Estimated by a model fitted to DFT

{"formula": "Sr(111) deposited on Ni2B(112) (CuAl2 structure)", "xc": "ML-predicted r2SCAN+rVV10", "remark": "this method has passed no lab check, and failed one on pairs that react", "ideal work of separation [J/m²]": 2.6}